Estimated by a model fitted to DFT

We ran ML-predicted r2SCAN+rVV10 on Ta(110) on LiF(001) (rock salt structure) (remark: this method failed a lab check: a work of adhesion's change between two substrates) and found that its ideal work of separation is 0.4 J/m^2.
We ran ML-predicted r2SCAN+rVV10 on cubic Nb3Ge(111) grown on hexagonal TaSi2(0001) and found that its ideal work of separation is 3.9 J/m^2.
We ran ML-predicted r2SCAN+rVV10 on Zr(0001)/Y2SiO5(001) (X2 oxyorthosilicate type) (remark: this method failed a lab check: a work of adhesion's change between two substrates) and found that its ideal work of separation is 1.7 J/m^2.
We ran ML-predicted r2SCAN+rVV10 on rhombohedral InF3(0001) grown on rhombohedral RhF3(0001) and found that its ideal work of separation is 2.4 J/m^2.
When tetragonal Ba2SnO4(001) grown on cubic RbF(100) is calculated with ML-predicted r2SCAN+rVV10, the ideal work of separation is 0.8 J/m^2.
When Pb(001) on C(0001) (graphite structure) is calculated with ML-predicted r2SCAN+rVV10 (remark: this method failed its lab check), the ideal work of separation is 0.3 J/m^2.
We ran ML-predicted r2SCAN+rVV10 on orthorhombic antiperovskite Ba3GeO(010) grown on orthorhombic BaI2(100) and found that its ideal work of separation is 0.6 J/m^2.
When rhombohedral RbSmSe2(10-14) grown on rhombohedral RbLaO2(0001) is calculated with ML-predicted r2SCAN+rVV10, the ideal work of separation is 0.2 J/m^2.